Surrogate-model predictions

| crystal | space group | system | functional | remark | result |
|---|---|---|---|---|---|
| monoclinic HfO2 | P21/c | La occupying one Hf site with Cd at a site normally held by Hf as its nearest neighbour | ML-predicted HSE06 | - | complex binding energy with E_F at the host's own trapped hole's level 0.62 eV |
| SiC | - | In_C–V_C complex in charge state -2, 4H | ML-predicted r2SCAN | - | migration enthalpy 5.24 eV |
| InGaZnO4 | P2/m | Hf on the Ga sublattice with substitutional Li on the Zn site as its nearest neighbour, an ordered alloy | ML-estimated HSE06 | - | complex binding energy with E_F at the conduction band's bottom 0.52 eV |
| wurtzite GaN | - | Mg_Ga-Si_N complex | surrogate HSE06 | - | binding energy (positive if they attract) (Mg_Ga(-1) + Si_N(-1) → Mg_Ga–Si_N(-2)) -0.87 eV |
| ZrSiO4 | I41/amd | Mg on Si's site next to Ti on Zr's site | ML-predicted HSE06 | - | energy released by the reaction Mg_Si(-2) + Ti_Zr(0) → Mg_Si–Ti_Zr(-2) 0.5 eV |
| β-Ga2O3 | - | first-neighbour pair formed by one As atom in place of a host O atom and substitutional Hf on the Ga site | surrogate HSE06 | - | E_B (neutral) 1.75 eV |
| zinc-blende GaAs | - | complex of Mn occupying one Ga site and C occupying one As site at nearest-neighbour separation | ML-estimated HSE06 | - | binding energy associated with C_As(-1) + Mn_Ga(0) → C_As–Mn_Ga(-1) 0.05 eV |
| wurtzite BeO | - | Cl_i-N_i complex | ML-predicted HSE06 | - | binding energy (attraction positive) for Cl_i(-1) + N_i(-3) → Cl_i–N_i(-4) 0.13 eV |
| h-BN | - | O substituting for N as a nearest neighbour of Ba occupying one B site | ML-predicted HSE06 | - | equilibrium binding energy at the conduction band's bottom 3.11 eV |
| HfZrO4 | Pc | Sr_Zr substitutional defect with Ge at a site normally held by Zr as its nearest neighbour, an ordered alloy | surrogate HSE06 | - | binding energy associated with Ge_Zr(0) + Sr_Zr(-2) → Ge_Zr–Sr_Zr(-2) 0.48 eV |
| C | Fd-3m | Sc migration by the vacancy mechanism, diamond-cubic, on C's site, paired with a vacancy of C, charge -2 | surrogate HSE06 | - | rate-limiting migration barrier 8.25 eV |
| Cu2O | Pn-3m | W_Cu-Zn_Cu pair | ML-estimated HSE06 | shallow levels aren't counted | transition level above valence band (+1/0) 1.33 eV |